Surrogate-model predictions

HfO2 (No. 14), oxygen-vacancy-assisted migration of oxygen-site bromine, monoclinic, 1+ charge state by estimated DFT-r2SCAN → migration barrier 2.97 eV